{"formula": "ZnGa2O4(110)/BaMgF4(010) junction", "xc": "ML-r²SCAN+rVV10", "remark": "this method failed a lab check", "work of separation [J/m²]": 0.74}
{"formula": "Y8Ti3SiO20", "sg": "Ima2", "case": "interstitial O", "xc": "an ML model of the study of a defect (r²SCAN, against HSE06's band edges)", "remark": "further charges may be stable", "defect's formation energy in mid-gap, under the growth that favours it [eV]": 0.94}
{"formula": "amorphous Bi–Ge–As (62 at.% Bi, 9 at.% Ge and 29 at.% As)", "xc": "ML-r²SCAN", "remark": "a learned potential made the glass", "static dielectric constant": 32.8}
{"formula": "CrGeTe3(0001)/CaO2(001) interface", "xc": "ML-r²SCAN+rVV10 with HSE06 band edges", "valence offset (film less substrate) [eV]": 1.26}
{"formula": "CrSiFeGe", "sg": "F-43m", "xc": "ML-r²SCAN", "bulk modulus [GPa]": 164}
{"formula": "Al0.0625Ga0.9375As0.4375Sb0.5625–InxAl1−xAs (x = 0.625) heterointerface on a (001) In0.625Al0.375As substrate", "xc": "ML-HSE06 + SOC", "remark": "this method failed a lab check", "electron barrier from the first layer into the second [eV]": -0.18}
{"formula": "interface between crystalline Mo3ZrC4 and a-ZrO2", "xc": "ML-r²SCAN", "remark": "a learned potential made the glass; this method failed a lab check", "effective work function [eV]": 4.05}
{"formula": "MgWO4", "sg": "P2/c", "xc": "ML-r²SCAN", "mean lattice thermal conductivity with one isotope of each element at 300 K by the Boltzmann equation in r2SCAN [W/(m K)]": 7.3}